Estimates, from a fitted model

By comparison, the ML-estimated ionization energy of V4S8Sb is 5.27 eV.